{"formula": "a-ZrO2 with an AlV metal gate", "xc": "ML-r²SCAN", "remark": "a learned potential made the glass; this method failed a lab check", "Φ_m,eff [eV]": 3.73}
{"formula": "orthorhombic Zr7ScFe8Sb8", "sg": "C222", "xc": "ML-r²SCAN", "estimated energy band gap [eV]": 0.00}